# Neural-network predictions (not calculations)

ML-r2SCAN gives CrTeSe (space group P213) a FM stabilisation energy against the most favourable competing order of 33 meV per magnetic atom. ML-r2SCAN gives Mo₃Al₄B₂ (space group Cmmm) a FM stabilisation energy against the most favourable competing order of -2 meV per magnetic atom. ML-r2SCAN predicts that TmCu3C (space group Pm-3m) (remark: 4f moments left out) has a FM stabilisation energy against the most favourable competing order of 2 meV per magnetic atom. ML-HSE06 predicts that MnB₂O₄ (space group Fd3̄m) has a FM stabilisation energy against the most favourable competing order of -14 meV per magnetic atom. ML-r2SCAN predicts that Sc₆VTe₁₂ (space group R3̄) has a FM stabilisation energy against the most favourable competing order of -1 meV per magnetic atom. ML-r²SCAN+U predicts that Bi₂FeTcO₆ (space group C2/c) has a FM stabilisation energy against the most favourable competing order of -66 meV per magnetic atom. ML-r2SCAN gives Nb₃MnFe₄Ru₄Si₄ (space group Fm3̄m) a FM stabilisation energy against the most favourable competing order of -12 meV per magnetic atom. ML-r2SCAN predicts that TiHg₂MoS₄O₁₆F₆ (space group Pm) has a FM stabilisation energy against the most favourable competing order of -3 meV per magnetic atom.